Estimates, from a fitted model

For each compound: ML-estimated refractive index; ML-estimated enthalpy of formation from the elements [eV/atom]; ML-estimated volume per atom V₀ [Å³ per atom]; ML-estimated room-temperature thermal conductivity [W/mK]
F12Sb2Zn | 1.4 -2.40 13.6 1.9
Cd0.405Sr0.3024Ca0.0336Cu0.259F2 | 1.5 -2.88 14.1 1.5
TbSbO4 | 2.0 -2.68 12.9 5.0
CdBa2F6 | 1.5 -3.56 16.4 1.8
LiCeSe2 | 2.4 -1.98 25 1.8
ZrTiAs4O14 | 1.9 -2.05 14.0 3.5
K2Sr2Cr3Si2O16 | 1.9 -2.46 14.4 2.0
Re2CaO8 | 1.8 -2.03 16.5 2.5
Sc0.38Al0.62N | 2.3 -1.79 11.2 11
lithium chlorate (LiClO3) | 1.6 -0.78 12.7 1.7
SrHBr0.6Cl0.4 | 1.9 -1.71 21 1.4
Al4Cu3V6O24 | 2.0 -2.41 12.0 2.6
GdO3Rh | 2.9 -2.45 11.6 4.8
Rb0.0607Ba0.259Sr0.336Ca0.3443F2 | 1.5 -4.16 16.2 1.9
LiMnNa3O7P | 1.7 -2.28 11.4 1.8
K2Ca2(SeO4)3 | 1.6 -1.80 15.6 1.7
Ba8Fe2La4O23Ti3 | 2.2 -3.24 14.6 2.1
ErO3N [Pnma] | 1.8 -1.97 12.2 1.9
NaSrF3 | 1.4 -3.70 15.0 2.9
CoEu2FO4Pb [I4/mcm] | 2.2 -2.60 14.3 2.4
Rb2Sn3Cl8 | 1.9 -1.49 30 0.54
CsPdF3 | 1.9 -2.21 17.7 2.7
KAlV2AsHO9 | 1.8 -2.30 12.6 1.9
Rb2Cu2S3O12 | 1.6 -1.63 14.0 2.1
Nb0.3Ta0.7TbO4 | 2.1 -3.53 12.5 2.3
Ca0.2635Mn0.0465Sr0.38Ba0.31F2 | 1.5 -4.13 15.9 1.8
BaSr2B2P6O21 | 1.6 -2.86 12.8 1.8
NH4FeF3 | 1.5 -1.44 9.0 2.0
NaTiBr3 | 1.8 -1.58 27 0.9
Sr6Mg2Ta6Mo2O29 | 2.1 -3.09 12.9 1.4
Nb2SrSe6 | 3.4 -1.10 26 1.4
K6Zn3As2Se3O20 | 1.6 -1.64 15.3 1.3